A fitted model's guesses for possibly hypothetical materials

ML-r2SCAN predicts that CdIn₇MoSi₈Sr₇ (space group No. 166) has a plasma frequency of 2.13 eV.
ML-r²SCAN+rVV10 gives Hf₃Pd₄ (space group No. 176) a plasma frequency of 2.94 eV.
ML-r2SCAN gives Ge₃PRh₄ (space group No. 6) a plasma frequency of 3.40 eV.
ML-r2SCAN predicts that Hf2MoB6 (space group P6/mmm) has a plasma frequency of 5.90 eV.
ML-r2SCAN gives LaMgZr₂ (space group No. 62) a plasma frequency of 2.05 eV.
ML-r2SCAN gives Ag₉Ca₆Mg₆PdRh₂ (space group No. 123) a plasma frequency of 4.85 eV.
ML-r2SCAN predicts that Ag₈CaCu₄ (space group No. 139) has a plasma frequency of 6.15 eV.
ML-r2SCAN gives AlCuNiPd (space group No. 119) a plasma frequency of 6.51 eV.
ML-r2SCAN predicts that Y3ZrCu4 (space group P4/mmm) has a plasma frequency of 4.05 eV.
ML-r2SCAN gives CoGaNiY₂ (space group No. 44) a plasma frequency of 3.22 eV.
ML-r2SCAN gives Cl₆GaZn (space group No. 225) a plasma frequency of 1.82 eV.
ML-r2SCAN gives SrPt2Zn2 (space group I4/mmm) a plasma frequency of 4.58 eV.
ML-r2SCAN gives Al₇Cr₂Fe₅Sc₃Zn₄ (space group No. 82) a plasma frequency of 1.84 eV.
ML-r2SCAN predicts that Cr₂Ni₁₀Rh₃Ru₉ (space group No. 123) has a plasma frequency of 4.45 eV.
ML-r2SCAN gives PdSiSr (space group No. 194) a plasma frequency of 5.32 eV.
ML-r2SCAN predicts that Mg3Sc3V4Co2RuRh2 (space group P1) has a plasma frequency of 1.85 eV.